Surrogate-model predictions.

At the ML-r2SCAN with HSE06 band edges level, ScGa<sub>3</sub> on InGaAs<sub>2</sub>(110) (remark: this method failed a lab check) shows an n-type SBH of -0.20 eV. According to ML-r2SCAN with HSE06 band edges, VGe<sub>2</sub> on Si(110) (remark: this method failed a lab check) has an n-type SBH of 0.51 eV. At the ML-r2SCAN with HSE06 band edges level, ErSb on diamond(001) (remark: this method failed a lab check; 4f levels left out) shows an n-type SBH of 4.38 eV. According to ML-r2SCAN with HSE06 band edges, LaGa2 on Si(001), with segregated Sr (remark: this method failed a lab check) has an n-type SBH of 0.22 eV.